| Crystal | Method | Remark | Estimated optical band gap E_g from the Tauc plot [eV] |
|---|---|---|---|
| a-HfTaAlZrOx (Hf:Ta:Al:Zr = 47:37:11:5) | ML-r2SCAN with HSE06's shift | a learned potential made the glass; this method failed a lab check | 4.91 |